The ML-estimated band gap energy associated with Ba3GeBi2Se8 is 1.05 eV.
<!-- the lead lithium telluride Pb0.94Li0.06Te ML-estimated band gap: 0.55 electron-volts -->
Properties of Dy3InSe6
ML-estimated band gap: 1.58 eV
What's the ML-estimated bandgap of Ge1 Nd4 Te7? It's 0.43 eV.
material=the tin hafnium silver selenide Sn2HfAg2Se5 (C2/m, #12), property=ML-estimated fundamental band gap, value=0.03 eV
Under ambient conditions, Sm3Te3.88Se0.12 has an ML-estimated energy gap of 0.56 eV.
The ML-estimated fundamental gap of Cs3Sb0.9In1.1Cl9 is close to 3.42 eV.
Summary
Ba3SiBr2
ML-estimated band gap E_g: 0.92 electron volts